Values estimated by a neural network for known or invented materials:

ML-r2SCAN with HSE06 band edges predicts that a substitutional lithium impurity at the strontium site in Sr2Ge (Pnma, #62) (remark: further charges may be stable) has a (0/-1) defect level above the top of the valence band of 0.00 eV. ML-r2SCAN meta-GGA gives NiPdPtAl (F-43m, #216) a B_0 of 202 GPa. ML-r2SCAN+D3 gives amorphous As23Sb11Te66 (remark: a learned potential made the glass) an energy of formation of 0.09 eV/atom. ML-r2SCAN meta-GGA predicts that Au3Cu on ZnS(110) has an interfacial energy σ of 0.96 J m⁻².